# Surrogate-model predictions for real and hypothetical materials (not first-principles results)

Task: estimate the ML-r2SCAN+U result for Lu2NbO3(PO4) (Cm) (at 300 K).
Answer: median speed (heat carriers) 2.65 km/s

Task: estimate the ML-r2SCAN result for LiCu₂As₂ (No. 194).
Answer: net magnetic moment 0.000 μB/atom